face-centered cubic Pb(110)/orthorhombic SiS$_2$(010) interface | ML-r2SCAN+rVV10 with HSE06 band edges (remark: this method failed a lab check) | barrier height Φ$_{Bn}$ 0.8 eV
a-Al$_2$O$_3$–Co$_3$Nb interface, with 7 interfacial O atoms per nm² | ML-r2SCAN meta-GGA (remark: a learned potential made the glass; this method failed a lab check) | effective workfunction Φ$_{eff}$ 5.1 eV
Nd$_4$Si$_2$O$_7$S$_3$ (C222$_1$, #20) | ML-r2SCAN meta-GGA | hole mass 1.7 mₑ
ZnGaBO4 (I212121) | ML-r2SCAN meta-GGA | Tr(κ$_L$)/3 of the isotopically pure material at 300 K (BTE, r2SCAN functional) 17 W/m·K
HgGd$_2$RbCs$_3$S$_6$ (P$\bar{6}$m2, #187) | ML-r2SCAN+U+rVV10 (remark: without LO-TO splitting) | ω$_{max}$(Γ) 294 cm^-1
W$_2$NbTa$_8$ (C2/m, #12) | ML-DFT (PBEsol) | rigidity modulus 68 GPa
90.1SiO$_2$–4.7La$_2$O$_3$–5.2MgO glass (mol%) | ML-r2SCAN meta-GGA (remark: a learned potential made the glass) | predicted band gap including tail states 4.5 eV
CuCo (P4/mmm) | ML-r2SCAN meta-GGA | predicted VBM–CBM gap 0.0 eV
Mn$_3$CdBr$_8$ (R$\bar{3}$m, #166) | ML-r2SCAN+U+rVV10 | hole mass 2.5 mₑ
Ba$_2$As$_2$S$_6$ (P2$_1$/c, #14) | ML-r2SCAN+rVV10 | hole mass 2.3 mₑ
C$_{12}$H$_{10}$B$_2$N$_2$O$_2$ (P2$_1$/c, #14) | ML-DD-r2SCANH | predicted VBM–CBM gap 4.4 eV
D03 LaMg$_3$(110) deposited on cubic GaSb(110) | ML-r2SCAN+rVV10 (remark: this method failed a lab check) | ideal work of separation (W$_{sep}$) 1.6 J m-2